amorphous Si$_{0.7}$B$_{0.19}$Zr$_{0.08}$Al$_{0.03}$O$_{0.95}$N$_{0.63}$
functional: ML-r2SCAN+rVV10
remark: a learned potential made the glass
mass density: 2.76 g/cm^3

amorphous Zr54Hf26La20 oxynitride with 27% N
functional: ML-r2SCAN+rVV10
remark: a learned potential made the glass
mass density: 6.74 g/cm^3

amorphous Se$_{92}$Mg$_{8}$
functional: ML-r2SCAN+rVV10
remark: a learned potential made the glass
mass density: 4.15 g/cm^3

amorphous Al$_{2}$O$_{3}$-HfO$_{2}$-La$_{2}$O$_{3}$ (37.4 mol% HfO$_{2}$ and 4.9 mol% La$_{2}$O$_{3}$, balance Al$_{2}$O$_{3}$)
functional: ML-r2SCAN+rVV10
remark: a learned potential made the glass
mass density: 5.18 g/cm^3

amorphous As51Si20Te29
functional: ML-r2SCAN+rVV10
remark: a learned potential made the glass
mass density: 4.58 g/cm^3

amorphous Si53Ge9Hf38
functional: ML-r2SCAN+rVV10
remark: a learned potential made the glass
mass density: 8.90 g/cm^3

amorphous Fe$_{77}$W$_{13}$B$_{10}$
functional: ML-r2SCAN
remark: a learned potential made the glass
mass density: 9.58 g/cm^3

amorphous ZrO$_{2}$/HfO$_{2}$-doped Bi$_{2}$O$_{3}$ (9.2 mol% ZrO$_{2}$ and 7.3 mol% HfO$_{2}$)
functional: ML-r2SCAN+rVV10
remark: a learned potential made the glass
mass density: 8.26 g/cm^3

amorphous Ta oxynitride with 45% N
functional: ML-r2SCAN+rVV10
remark: a learned potential made the glass
mass density: 8.88 g/cm^3

amorphous W32Ni27P25B16
functional: ML-r2SCAN
remark: a learned potential made the glass
mass density: 11.19 g/cm^3

amorphous La$_{0.53}$Al$_{0.28}$Zr$_{0.19}$O$_{0.64}$N$_{0.64}$
functional: ML-r2SCAN+rVV10
remark: a learned potential made the glass
mass density: 5.46 g/cm^3

amorphous Hf61Ta20Si19 oxide
functional: ML-r2SCAN+rVV10
remark: a learned potential made the glass
mass density: 7.67 g/cm^3